Values estimated by a neural network for known or invented materials (not first-principles results)

Formula, Space group, Case, Functional, Remark, Ionization potential [eV]
Zn2BeO3, "P4_2/mnm, no. 136", (001) facet, ML-r2SCAN meta-GGA, -, 5.98
Rb2SrF4, Pbam, (120) surface, ML-r2SCAN+rVV10, -, 6.14
RbNa2SmV2O8, P-3m1, (10-13) surface, ML-r2SCAN meta-GGA, 4f levels left out, 6.06
KLuO2, "R-3m, no. 166", (10-14) facet, ML-r2SCAN+rVV10, -, 3.91
Hf2Ge3RuO12, "P-3m1, no. 164", (21-30) facet, ML-r2SCAN meta-GGA, -, 5.98
SnCu6SrIn6O14, "R-3, no. 148", (12-32) facet, ML-r2SCAN meta-GGA, -, 4.65
ScIn(PO4)2, "I-4m2, no. 119", (100) facet, ML-r2SCAN meta-GGA, -, 8.02
Zr2SnO6, "P-31m, no. 162", (2-1-11) facet, ML-r2SCAN meta-GGA, -, 7.24
Cr8Ni5H2O20, "C2/m, no. 12", (101) facet, ML-r2SCAN meta-GGA, -, 4.88
Al2Se3, "Fddd, no. 70", (100) facet, ML-r2SCAN+rVV10, -, 5.96
Cs2La3Si3H4S15, "P1, no. 1", (111) facet, ML-r2SCAN+rVV10, -, 5.10
Sr2HfS4, Pbam, (100) surface, ML-r2SCAN meta-GGA, -, 5.34
Be4ThN4, "Cmmm, no. 65", (010) facet, ML-r2SCAN meta-GGA, -, 4.09
SrGaScTe4, "P4/nbm, no. 125", (100) facet, ML-r2SCAN+rVV10, -, 5.58
Rb3YV2O8, P-3m1, (0001) surface, ML-r2SCAN meta-GGA, -, 6.07
TlSc2PS2, "Pmc2_1, no. 26", (100) facet, ML-r2SCAN meta-GGA, -, 4.59
InGaSe3, P61, (11-20) surface, ML-r2SCAN meta-GGA, -, 6.01
CaZn3S4, P-421m, (201) surface, ML-r2SCAN meta-GGA, -, 5.76
ZnAl6GeP8, "Cm, no. 8", (010) facet, ML-r2SCAN meta-GGA, -, 5.70
RbAgBi2Se4, "R-3m, no. 166", (11-23) facet, ML-r2SCAN+rVV10, -, 4.50
BaIn2Te2, "R-3m, no. 166", (10-14) facet, ML-r2SCAN meta-GGA, -, 3.63
AlAsO3, "Pnma, no. 62", (211) facet, ML-r2SCAN meta-GGA, -, 6.07
Ag2HfI6, "P2_1/c, no. 14", (100) facet, ML-r2SCAN+rVV10, -, 6.18
GaTi4SbO12, "Fdd2, no. 43", (100) facet, ML-r2SCAN meta-GGA, -, 7.85
Y4Sc2C9N18, P-1, (112) surface, ML-r2SCAN meta-GGA, -, 6.05
Pb2LiCoO6, "C2/m, no. 12", (001) facet, ML-r2SCAN meta-GGA, -, 6.44
Ba2Ti3O8, "Pmmn, no. 59", (101) facet, ML-r2SCAN meta-GGA, -, 5.54
MgF2, "Cmcm, no. 63", (021) facet, ML-r2SCAN+rVV10, -, 9.38
CaSO4·2H2O gypsum, -, (100) facet, ML-r2SCAN+rVV10, -, 7.31
Bi3B4Br5, R3, (10-14) surface, ML-r2SCAN+rVV10, -, 5.54
chalcopyrite LiGaSe2, -, (110) facet, ML-r2SCAN+rVV10, -, 6.26
MgMnF5, "P-1, no. 2", (212) facet, ML-r2SCAN+U, -, 7.96